formula & space group & method & remark & predicted least direct gap slope with log volume [eV] \\
\hline
RaZr(PO4)2 & C2/m & ML-r2SCAN meta-GGA & - & -1.4 \\
Sr8BaSb6 & R-3 & ML-r2SCAN+rVV10 & - & 2.9 \\
Mn3Cr(NbO4)6 & Ibam & ML-r2SCAN+U & - & -1.8 \\
Rb3Tb2As3H18 & Cm & ML-r2SCAN meta-GGA & 4f levels left out & 1.1 \\
Li5LaMo4O16 & I4_1/a & ML-r2SCAN meta-GGA & - & 0.0 \\
Li4SiSnSe3O3 & P-1 & ML-r2SCAN meta-GGA & - & -0.9 \\
KSn2Br5 & I4/mcm & ML-r2SCAN+rVV10 & - & 1.4 \\
RbY3S5 & P2_1/c & ML-r2SCAN+rVV10 & - & 2.7 \\